PtSn/3C-SiC(110) Schottky contact
functional: ML-r²SCAN with HSE06 band edges
remark: this method failed a lab check
n-type Schottky barrier height: 0.7 eV

Hf–Zr–Sr–O glass (22.1 at.% Hf, 8.7 at.% Zr, 3.8 at.% Sr and 65.4 at.% O)
functional: ML-r²SCAN with HSE06's shift
remark: a learned potential made the glass; this method failed a lab check
predicted optical band gap Eg from the Tauc plot: 5.4 eV

AlTi4N3(0001) [P63/mmc]/cesium lead fluoride (100) [Pm-3m] interface
functional: ML-r²SCAN+rVV10 with HSE06 band edges
remark: this method failed a lab check
n-type Schottky barrier height: 1.4 eV

K3Tm(O2)4 (space group I-42m)
functional: ML-r2SCAN
εs: 9

Mo(110) on WSi2(001) (molybdenum disilicide structure)
functional: ML-r²SCAN+rVV10
remark: this method failed a lab check
interfacial work of separation: 4.7 J m-2

PrYCr2O8 (space group I-4m2)
functional: ML-HSE06
remark: 4f levels left out
predicted E_gap: 2.0 eV

Ti4Co3Cu (space group Pmmm)
functional: ML-r2SCAN
elastic shear modulus: 75 GPa

a-Al0.7P0.3O1.8/4H-SiC
functional: ML-r²SCAN with hybrid band edges
remark: a learned potential made the glass; this method failed a lab check
ΔEc (insulator minus the semiconductor): 2.1 eV